Approximate values from a learned model for known or invented materials:

Rb3TlS3 [C2/m] was studied in ML-r2SCAN+rVV10, where its electron effective mass m* equals 0.4 m_0.

ordered Ba₀.₅Ca₀.₅Po [R3̄m] was studied in ML-r2SCAN+rVV10, where its electron effective mass m* equals 0.4 m_0.

ThAuOTe [P4/nmm] was studied in ML-r2SCAN, where its electron effective mass m* equals 0.4 m_0.

Within ML-r2SCAN, ordered Sr₀.₅Ca₀.₅TiO₃ [C2] is found to have an electron effective mass m* of 1.0 m_0.

MnCrF₅ [C2/c] was studied in ML-r2SCAN+U, where its electron effective mass m* equals 2.1 m_0.

Na₂K₂O(SbO₂)₂ [P2] was studied in ML-r2SCAN, where its electron effective mass m* equals 1.2 m_0.

Within ML-r2SCAN+rVV10, Cs₆HgTe₂O₄ [Pm3̄m] is found to have an electron effective mass m* of 1.0 m_0.

Within ML-r2SCAN, LiSrRhH₆ [F4̄3m] is found to have an electron effective mass m* of 0.6 m_0.

Cs₂CdGeCl₄F₂ [P2₁2₁2₁] was studied in ML-r2SCAN+U+rVV10, where its electron effective mass m* equals 1.0 m_0.

Hg₃ZrS₂F₆ [P3̄m1] was studied in ML-r2SCAN+rVV10, where its electron effective mass m* equals 0.7 m_0.

Within ML-r2SCAN, Cs₂Cr₃Ag₂Se₅ [P1̄] is found to have an electron effective mass m* of 4 m_0.

Within ML-r2SCAN+rVV10, LaMnInSe₃ [Cmcm] is found to have an electron effective mass m* of 3 m_0.

Within ML-r2SCAN, Na3CoS3 [P21/c] is found to have an electron effective mass m* of 10 m_0.

Sr2Zn(AlO3)2 [C2/m] was studied in ML-r2SCAN, where its electron effective mass m* equals 0.4 m_0.

C21H16N2 [P-1] was studied in ML-r2SCAN+rVV10, where its electron effective mass m* equals 6 m_0.

Within ML-r2SCAN+rVV10, Y₁₄VFeF₂₄ [R3̄] is found to have an electron effective mass m* of 5 m_0.

Within ML-r2SCAN, Cu₂NiO₄ [I4₁/a] is found to have an electron effective mass m* of 2.6 m_0.

HfRhAs [F4̄3m] was studied in ML-r2SCAN, where its electron effective mass m* equals 0.21 m_0.

Within ML-r2SCAN, NaClF₂ [R3̄m] is found to have an electron effective mass m* of 1.0 m_0.

Within ML-r2SCAN+rVV10, AgAl₅Te₈ [P4̄2m] is found to have an electron effective mass m* of 0.4 m_0.

LiSn(NH₂)₃ [P2₁/c] was studied in ML-r2SCAN+rVV10, where its electron effective mass m* equals 0.8 m_0.

Within ML-r2SCAN, Mg₄BrOF₁₁ [C2/m] is found to have an electron effective mass m* of 13 m_0.

Within ML-r2SCAN, Ca₂CuUS₅ [Cmc2₁] is found to have an electron effective mass m* of 9 m_0.

Within ML-r2SCAN+rVV10, Sr9TaMnTe7S3 [P-1] is found to have an electron effective mass m* of 1.9 m_0.